| Crystal | Functional | Interface energy [J/m²] |
|---|---|---|
| Pd/Ga<sub>2</sub>AsP(001) stack | ML-r²SCAN | -1.48 |
| HfNi<sub>2</sub>Ga/Si(100) stack, with Ga segregated at the interface | ML-r²SCAN | 0.45 |
| Cu<sub>2</sub>Sb/InP(110) stack | ML-r²SCAN | 0.59 |
| YPt3 on α-Ga2O3(0001) | ML-r²SCAN | 0.09 |
| Ti<sub>3</sub>Pd<sub>5</sub>/Ge(111) stack | ML-r²SCAN | 0.08 |
| Mo<sub>2</sub>S<sub>3</sub>/4H-SiC(0001) stack | ML-r²SCAN | 1.80 |
| VNi<sub>2</sub>/Ge(111) stack | ML-r²SCAN | 0.53 |
| Cr on ZnO(000-1) | ML-r²SCAN | -0.09 |
| HfNi2Ga on GaAs(001) | ML-r²SCAN | 0.70 |
| Co/CdTe(110) stack | ML-r²SCAN | 1.97 |
| Ca<sub>2</sub>N/6H-SiC(000-1) stack | ML-r²SCAN | 1.05 |
| Ti<sub>3</sub>Pt/InGaAs<sub>2</sub>(001) stack | ML-r²SCAN | -0.01 |
| Pt2Si on InAlAs2(110) | ML-r²SCAN | 0.68 |
| Zr2Si on GaSb(001) | ML-r²SCAN | 0.51 |
| Zr<sub>6</sub>FeAl<sub>2</sub>/ZnS(110) stack | ML-r²SCAN | -0.60 |
| TiS/GaP(110) stack | ML-r²SCAN | 0.94 |